rhombohedral AuCsS2 in #166 / ML-r2SCAN shifted to the HSE06 gap / c-axis refractive index at 589 nm 2.7
rhombohedral NiCr3(SH)6Cl2 in #166 / ML-r2SCAN+U shifted to the HSE06 gap / c-axis refractive index at 589 nm 2.5
NaCuMoO4(OH) in Pnma / ML-r2SCAN shifted to the HSE06 gap / c-axis refractive index at 589 nm 1.9
orthorhombic CsCa2Cl5 in #71 / ML-r2SCAN+rVV10 shifted to the HSE06 gap / c-axis refractive index at 589 nm 1.7